At the ML-r2SCAN+rVV10 level, Pb(001) on VB(101) (CrB structure) (remark: this method failed a lab check) shows a work of separation of 1.8 J/m².

According to ML-r2SCAN meta-GGA, Cu3TeSe4 (Ima2) has an energy of formation of -0.1 eV per atom.

According to ML-r2SCAN meta-GGA, BaSrTa<sub>4</sub>Te<sub>4</sub>O<sub>16</sub> (R3m, no. 160) has an energy of formation of -2.4 eV per atom.

According to ML-r2SCAN meta-GGA, Ba<sub>2</sub>HfZrN<sub>4</sub> (P-1, no. 2) has a hole mass of 1.3 m_e.

At the ML-r2SCAN+rVV10 with HSE06 band edges level, Fm-3m Cu(111) on R-3m B6As(01-12) (remark: this method failed a lab check) shows an electron barrier of 1.6 eV.

At the ML-r2SCAN+U and HSE06 level, Li<sub>8</sub>NbFeSb<sub>2</sub>O<sub>12</sub> (C2, no. 5) shows a static permittivity of 19.

According to ML-r2SCAN+rVV10, a-As-S-Ge-Sb (35 at.% S, 13 at.% Ge and 10 at.% Sb, balance As) (remark: a learned potential made the glass) has a formation energy of -0.1 eV/atom.

At the ML-DFT (PBEsol) level, ordered Ge<sub>0.8</sub>Si<sub>0.2</sub> (P4<sub>1</sub>2<sub>1</sub>2, no. 92) shows a shear modulus of 49 GPa.